# A fitted model's guesses for real and hypothetical materials

Task: estimate the ML-r2SCAN result for MgCu₄Tl₃ [No. 51].
Answer: plasma frequency 5.61 eV

Q: What does ML-r2SCAN give for Al₆Cr₂Co₅Pt₁₄W [No. 65]?
A: The plasma frequency is 2.76 eV.

Task: estimate the ML-r2SCAN result for Sn₂ZnGa₂ [No. 36].
Answer: plasma frequency 5.34 eV

Q: What does ML-r2SCAN give for ScAgAu₂Ga₂ [No. 164]?
A: The plasma frequency is 5.63 eV.